formula  space group  theory  shear modulus [GPa]
AgCu5Fe4Pd6Y  R3m  ML-r2SCAN  48.8